ML-r2SCAN+rVV10 predicts that amorphous Si54Zr46 oxynitride with 47% N (remark: a learned potential made the glass) has a density of 4.16 g/cc. ML-r2SCAN+rVV10 predicts that amorphous La46Ta40Nb14 oxide (remark: a learned potential made the glass) has a density of 6.80 g/cc.